These calculated values have been blurred a little, so none is exact.

Note that the approximate dielectric-dependent hybrid+SOC valence band discontinuity ΔEv (positive if higher in β-Al0.5Ga1.5O3) for β-Al0.5Ga1.5O3/β-Al1.5In0.25Ga0.25O3 on β-Ga2O3(001) (remark: this method failed a lab check: barrier for holes) is about 0.2 eV.
For the three-dimensional diffusion barrier (upper limit) of Ar(i) migration in α-quartz SiO2 (q = 0), approximate r2SCAN yields 0.96 eV.
Based on approximate HSE06+SOC, the electron SBH shift for Sb_Si in the film at the a-Ti0.33Si0.67/Si interface (sample 4, site 13, neighbors: 5 Ti, 4 Si) is estimated at 0.1 eV.
Our approximate r2SCAN (Ansatz, on VASP's structure) estimate of the energy change on segregation from the bulk for an amorphous Ti0.62(Si,Ge)0.38 contact on Si0.5Ge0.5 (sample 3) with the Ge atom at site 3 of layer 3 (coordinated to 1 Ti, 1 Ge and 2 Si) replaced by Se is about -2.0 eV.
Applied to the interface of Al0.625In0.375As with In0.5Ga0.5As0.375P0.625, (001) orientation, at the in-plane lattice constant of InP, approximate HSE06+SOC gives the conduction band discontinuity ΔEc (positive if higher in In0.5Ga0.5As0.375P0.625) as about -0.29 eV.
If approximate r2SCAN (VASP, relaxed) is used for Si-site As at the junction of amorphous Ti0.62(Si,Ge)0.38 with Si0.5Ge0.5 (sample no. 3, layer 2, site no. 1, local environment: 1 Ge, 3 Si), the resulting energy change on segregation from the bulk is about -0.8 eV.
If you need the substitutional impurity energy on the indium site in the bulk region of InP, referenced to the principal interface site for substitutional Ge on the Ga or In site at the In0.5Ga0.5As/InP(001) heterointerface (1.43×10¹⁴ per cm²), approximate HSE06 gives 0.18 eV.
For the (Hf(Al)–V(Al)) defect complex in Al1 N1 (remark: v_Al can rearrange into a lower defect), the Eb for neutral defects (positive means attraction) expected from approximate HSE06 is 4.6 eV.
For the migration barrier in all three dimensions of Ti migration by the interstitial mechanism in Ge (Fd-3m, diamond-cubic, charge +2, unpaired electrons: 2), approximate r2SCAN yields 0.9 eV.
The predicted lowest energy found at a separation of 4.61 Å relative to the nearest-neighbor pair (charge state 0) for the (Al(Ga)–Al(Ga)) defect complex in Ga1 In1 O4 Zn1 (No. 10, an ordered alloy), using approximate r2SCAN, is -0.1 eV.
Approximate HSE06 | K(i) migration in α-quartz SiO2 (q = +1) | migration energy along [0 0 1] | about 0.43 eV
Approximate r2SCAN predicts the (−/2−) double acceptor level above the valence band for the (Ca(Al)–Ti(Al)) defect complex in alpha-Al2O3 to be 5.9 eV.
Approximate r2SCAN predicts the partitioning energy (bulk Ge minus bulk Si0.25Ge0.75) for Cu as an interstitial at the interface of Ge on Si0.25Ge0.75(001) (1.59×10¹⁴ per cm²) (remark: another sort of site lies lower; the alloy is an ordered stand-in) to be 0.12 eV.
For reference, the approximate HSE06 migration barrier in all three dimensions for Si migration by the interstitial mechanism in Y2O3 (Ia-3, bixbyite, charge +4) is about 2.7 eV.
In the approximate HSE06 description of the (Ca(Ga)–V(Ga)) defect complex in beta-Ga2O3 (No. 12) (remark: Ca_Ga–v_Ga(0) can rearrange into a lower defect; Ca_Ga–v_Ga can rearrange into a lower defect), the metastable (+/0) donor level below the conduction band is 4.18 eV.
For a Be/BeTe (110) Schottky junction (remark: this method failed a lab check: a barrier's change between two contacts on one III–V crystal; this method failed a lab check: a barrier's change between two nitrides or other such compounds on Si or Ge), we find the approximate r2SCAN with HSE06 band edges n-type SBH to be about 1.36 eV.
Evaluating the solute-vacancy binding energy (positive = attractive) for V(Ru)-mediated In(Ru) diffusion in Ru with approximate r2SCAN gives about 0.6 eV.
